* Fd-3m LuIr2(110) on Pmn21 Cu2ZnSiS4(010): ML-r2SCAN+rVV10 (remark: this method failed a lab check) W_sep 1.91 J m-2
* interface between PdSn4 and Si(110): ML-r2SCAN with HSE06 band edges (remark: this method failed a lab check) Ec − EF at the interface 0.70 eV
* trigonal Pd3Si (#156): ML-r2SCAN bulk resistivity at room temperature 17.9 μΩ·cm
* orthorhombic Cu2CdSiTe2Se2 (#42), manganese-for-copper substitution, in the growth that favours it most: ML-r2SCAN+rVV10 with HSE06 band edges (remark: further charges may be stable) defect formation energy with EF halfway between the VBM and CBM 0.70 eV
* Cu2WS4 (I-42m), Y on Cu's site: ML-HSE06 (remark: further charges may be stable) (+1/0) thermodynamic transition level above the valence band edge 1.78 eV
* triclinic CuAs3O9 (#2): ML-HSE06 predicted band gap 2.54 eV
* rhombohedral TlSrTeBr (#160): ML-r2SCAN+rVV10 me* 0.67 m_0
* tetragonal K2Cd3Ge2S8 (#81), (110) surface: ML-r2SCAN specific surface energy 0.37 J m-2
* BaSnO3/PbTiO3 on LSAT(001): an ML model of a dielectric-dependent hybrid + spin-orbit coupling (remark: this method failed a lab check) conduction band step from BaSnO3 to PbTiO3 0.27 eV
* CdS0.3125Se0.4375Te0.25–AlSb heterointerface on InAs(110): ML-HSE06 + spin-orbit coupling (remark: this method failed a lab check) conduction band step from CdS0.3125Se0.4375Te0.25 to AlSb 1.13 eV
* interface between Mg2Er and Si(110): ML-r2SCAN specific interfacial energy -0.16 J m-2
* cubic Pd2Si (#225), (110) surface: ML-r2SCAN work function 4.78 eV
* AlInN (Al fraction 0.0625)–GaN heterointerface on GaN(0001): ML-HSE06 + spin-orbit coupling (remark: this method failed a lab check) conduction band step from Al0.0625In0.9375N to GaN 1.30 eV
* Al$_{0.37}$Si$_{0.36}$Y$_{0.27}$O$_{1.04}$N$_{0.43}$ glass: ML-r2SCAN (remark: a learned potential made the glass) formation energy per atom -2.65 eV atom⁻¹
* cubic Mn (#229), isolated Sc solute atom: ML-r2SCAN impurity solution energy relative to its pure element 0.13 eV
* monoclinic ordered Al0.5Ga0.5As0.875P0.125 (#3): ML-r2SCAN me* 0.266 m_0